* AlGaAs (37.5% Al)/Al0.4375Ga0.5625As0.75Sb0.25 heterojunction grown on GaAs(001): ML-HSE06 + spin-orbit coupling (remark: this method failed a lab check) valence-band edge of Al0.375Ga0.625As above that of Al0.4375Ga0.5625As0.75Sb0.25 -0.40 eV
* Zn4CsAs3 [P4/mmm], (0 0 1)-oriented surface: ML-r²SCAN+rVV10 γ_surf 0.39 J m⁻²
* La2Rh5Cu5 [Pmmm]: ML-r2SCAN G 57 GPa
* lanthanum dititanate [C2/m], (0 0 1)-oriented surface, from the bulk band edges: ML-HSE06 ionization potential 7.35 eV
* cubic C(111) with a Rb2PbCl6(110) overlayer: ML-r²SCAN+rVV10 with HSE06 band edges valence-band edge of Rb2PbCl6 above that of C -0.12 eV
* GaLiSiSe4 [Cmm2], Mg-for-Ga substitution (MgGa): ML-HSE06 (remark: further charges may be stable) (0/-1) defect level above the top of the valence band 0.51 eV
* TiN(001)/MoSi2(101) interface: ML-r²SCAN+rVV10 (remark: this method failed a lab check) interfacial work of separation 1.85 J m⁻²
* palladium, dilute-limit Cu incorporation: ML-r2SCAN heat of solution with respect to the pure elemental solute -0.19 eV
* Ti4OBi [P2/m], (0 0 1)-oriented surface: ML-r2SCAN E_vac − EF 4.06 eV
* Si26C27P [F-43m]: ML-r2SCAN G 188 GPa
* alpha-dibismuth trimolybdenum dodecaoxide, Cl interstitial defect (Cl_{i}): an ML model of the study of a defect (r²SCAN, against HSE06's band edges) (remark: further charges may be stable) defect formation energy for a midgap Fermi level, minimized over the allowed atomic chemical potentials 2.10 eV
* TaSiTe glass (atomic ratio Ta:Si:Te = 11:40:49): ML-r²SCAN+rVV10 (remark: a learned potential made the glass) elastic modulus (E) 30.6 GPa